Estimated by a model fitted to DFT

At the ML-estimated r²SCAN+rVV10 level, a film of Ta$_{2}$N (11$\bar{2}$$\bar{1}$) on TiAl$_{3}$ (101) shows a work of separation of 3.72 J/m².

At the ML-estimated r²SCAN+rVV10 level, P63/mmc Hf3Al3C5(0001) on R-3c InF3(01-12) (remark: this method failed a lab check: work of separation) shows a work of separation of 3.08 J/m².

At the ML-estimated r²SCAN+rVV10 level, Fm-3m ErSb(100) on P-3m1 SrMg2N2(0001) (remark: this method failed a lab check: work of separation) shows a work of separation of 0.9 J/m².

At the ML-estimated r²SCAN+rVV10 level, a film of Pt$_{2}$Si (100) on NdTe (100) shows a work of separation of 1.85 J/m².

According to ML-estimated r²SCAN+rVV10, the CuAu (101)/C54-structured TiSi$_{2}$ (001) interface (remark: this method has passed no lab check, and failed one on pairs that react) has a work of separation of 2.84 J/m².

At the ML-estimated r²SCAN+rVV10 level, a film of CuAu$_{3}$ (100) on V$_{2}$GaC (0001) shows a work of separation of 4.19 J/m².

At the ML-estimated r²SCAN+rVV10 level, R-3m La2GeI2(0001) on P-3m1 AgScSe2(0001) shows a work of separation of 0.46 J/m².

According to ML-estimated r²SCAN+rVV10, a film of ScS (100) on CaHI (001) (remark: this method failed a lab check: work of separation) has a work of separation of 0.23 J/m².

At the ML-estimated r²SCAN+rVV10 level, a film of La$_{2}$TiO$_{5}$ (100) on Sb$_{2}$Se$_{3}$ (100) shows a work of separation of 0.78 J/m².

At the ML-estimated r²SCAN+rVV10 level, R3m Sb2TeSe2(0001) on I-4 BAsO4(100) shows a work of separation of 0.19 J/m².

According to ML-estimated r²SCAN+rVV10, a film of Y$_{2}$BiO$_{2}$ (001) on PtGeSe (010) (remark: this method failed a lab check: work of separation) has a work of separation of 2.56 J/m².

According to ML-estimated r²SCAN+rVV10, a film of Ti (10$\bar{1}$0) on Ti$_{2}$C (100) has a work of separation of 3.8 J/m².